A fitted model's guesses for materials that may not exist:

amorphous SiO₂/HfO₂ gate stack with 50% La–50% Sm oxide dipole layer / ML-r2SCAN (remark: a learned potential made the glass; this method failed a lab check; the HfO2 is largely crystalline) / gate threshold voltage shift: -0.580 V
amorphous SiO₂/HfO₂ gate stack with 50% Ge–50% Nb oxide dipole layer / ML-r2SCAN (remark: a learned potential made the glass; this method failed a lab check; the HfO2 is largely crystalline) / gate threshold voltage shift: -0.155 V
amorphous SiO₂/HfO₂ gate stack with 50% Tc–50% P oxide dipole layer / ML-r2SCAN (remark: a learned potential made the glass; this method failed a lab check; the HfO2 is largely crystalline) / gate threshold voltage shift: -0.333 V
amorphous SiO2/HfO2 with an oxide layer of 75% Sc and 25% Zr / ML-r2SCAN (remark: a learned potential made the glass; this method failed a lab check; the HfO2 is largely crystalline) / gate threshold voltage shift: -0.099 V
amorphous SiO₂/HfO₂ gate stack with 50% Ac–50% Sc oxide dipole layer / ML-r2SCAN (remark: a learned potential made the glass; this method failed a lab check; the HfO2 is largely crystalline) / gate threshold voltage shift: -0.413 V
amorphous SiO₂/HfO₂ gate stack with 75% P–25% Ba oxide dipole layer / ML-r2SCAN (remark: a learned potential made the glass; this method failed a lab check; the HfO2 is largely crystalline) / gate threshold voltage shift: -0.749 V
amorphous SiO2/HfO2 with an oxide layer of Ra, at 3.6×10¹⁴ cations/cm² / ML-r2SCAN (remark: a learned potential made the glass; this method failed a lab check; the HfO2 is largely crystalline) / gate threshold voltage shift: -1.120 V
amorphous SiO₂/HfO₂ gate stack with 50% B–50% Mo oxide dipole layer / ML-r2SCAN (remark: a learned potential made the glass; this method failed a lab check; the HfO2 is largely crystalline) / gate threshold voltage shift: -0.224 V